Surrogate-model predictions

surrogate r²SCAN+rVV10 run on cubic YH₂(111) covered by rhombohedral As(0001) finished: work of separation = 0.98 J/m²
surrogate r²SCAN+rVV10 run on Rh(001) on SrF2(111) (fluorite structure) (remark: this method failed a lab check: a work of adhesion's change between two substrates) finished: work of separation = 0.68 J/m²
surrogate r²SCAN+rVV10 run on orthorhombic BeSiN₂(100) covered by monoclinic Nb₂O₅(100) finished: work of separation = 2.62 J/m²
surrogate r²SCAN+rVV10 run on hexagonal K₃Bi(0001) covered by monoclinic MoO₂(101̄) (remark: this method failed a lab check: work of separation) finished: work of separation = 1.01 J/m²
surrogate r²SCAN+rVV10 run on P42/mbc SeO2(100) on Fm-3m RbH(100) finished: work of separation = 0.63 J/m²
surrogate r²SCAN+rVV10 run on hexagonal BeO(0001)A covered by CuAu-I-type MnPt(101) (remark: this method failed a lab check: work of separation) finished: work of separation = 2.02 J/m²
surrogate r²SCAN+rVV10 run on rhombohedral YOF(0001) covered by hexagonal Nb₃S₄(112̄0) (remark: this method failed a lab check: work of separation) finished: work of separation = 0.46 J/m²
surrogate r²SCAN+rVV10 run on R-3c Ti2O3(01-12) on P6/mmm ScB2(11-20) finished: work of separation = 2.26 J/m²
surrogate r²SCAN+rVV10 run on interface between Mg(0001) and SiO₂(110) (rutile structure) (remark: this method failed a lab check: a work of adhesion's change between two substrates) finished: work of separation = 1 J/m²
surrogate r²SCAN+rVV10 run on P-6m2 GaSe(0001) on F-43m BAs(110) finished: work of separation = 0.28 J/m²
surrogate r²SCAN+rVV10 run on C2/m Ni3Sn4(001) on P-6m2 WC(10-10) finished: work of separation = 2.96 J/m²
surrogate r²SCAN+rVV10 run on I41md TaP(103) on P63/mmc MoSe2(0001) (remark: this method failed a lab check: work of separation) finished: work of separation = 0.35 J/m²
surrogate r²SCAN+rVV10 run on I4/mmm Bi2O2Se(101) on Fm-3m LaN(100) finished: work of separation = 1.1 J/m²
surrogate r²SCAN+rVV10 run on B2 TbZn(110) covered by hexagonal Co(0001) finished: work of separation = 3.38 J/m²
surrogate r²SCAN+rVV10 run on monoclinic LaTaO₄(100) covered by cubic ZnSe(110) finished: work of separation = 0.75 J/m²
surrogate r²SCAN+rVV10 run on cubic ScSb(100) covered by cubic LaSn₃(100) finished: work of separation = 1.1 J/m²
surrogate r²SCAN+rVV10 run on cubic pyrochlore Ca₂Ta₂O₇(110) covered by β-Co(110) (remark: this method failed a lab check: work of separation) finished: work of separation = 0.94 J/m²
surrogate r²SCAN+rVV10 run on hexagonal BeO(101̄0) covered by antifluorite K₂S(111) finished: work of separation = 0.48 J/m²
surrogate r²SCAN+rVV10 run on C2/c BiVO4(010) on Fm-3m RbCl(100) finished: work of separation = 0.32 J/m²
surrogate r²SCAN+rVV10 run on hexagonal Nb₄AlC₃(0001) covered by cubic LaMg(110) finished: work of separation = 2.79 J/m²
surrogate r²SCAN+rVV10 run on interface between CuZn(110) and RhSi(110) (FeSi type) (remark: this method has passed no lab check, and failed one on pairs that react) finished: work of separation = 2.58 J/m²
surrogate r²SCAN+rVV10 run on cubic PtAl(111) covered by trigonal ZrTe₂(0001) finished: work of separation = 1.32 J/m²
surrogate r²SCAN+rVV10 run on tetragonal SrMoO₄(001) covered by cubic Cu₃NbSe₄(100) finished: work of separation = 0.77 J/m²
surrogate r²SCAN+rVV10 run on orthorhombic Ba₂ZnSb₂(110) covered by hexagonal Zr(0001) (remark: this method failed a lab check: work of separation) finished: work of separation = 1.25 J/m²
surrogate r²SCAN+rVV10 run on CsCl-type TbMg(100) covered by rhombohedral Y₂C(101̄4) finished: work of separation = 2.07 J/m²
surrogate r²SCAN+rVV10 run on 1:2 ordered perovskite Ba₃MgNb₂O₉(0001) covered by rhombohedral LiCoO₂(0001) finished: work of separation = 2.15 J/m²
surrogate r²SCAN+rVV10 run on interface between Li(110) and B-terminated MgB₂(0001) (aluminium diboride type) (remark: this method has passed no lab check, and failed one on pairs that react) finished: work of separation = 4.25 J/m²
surrogate r²SCAN+rVV10 run on P-6m2 TaN(11-20) on Pca21 ZrO2(110) (remark: this method failed a lab check: work of separation) finished: work of separation = 3.29 J/m²
surrogate r²SCAN+rVV10 run on orthorhombic BaMgF₄(010) covered by cubic TlBr(100) finished: work of separation = 0.28 J/m²
surrogate r²SCAN+rVV10 run on cubic HoTl(111) covered by full-Heusler Co₂FeAl(111) finished: work of separation = 3.41 J/m²
surrogate r²SCAN+rVV10 run on tetragonal Hf₃Ge(100) covered by tetragonal Zr₃Te(100) finished: work of separation = 3.46 J/m²
surrogate r²SCAN+rVV10 run on Cmcm BaZnOS(010) on P63/mmc SrAgP(10-12) finished: work of separation = 0.6 J/m²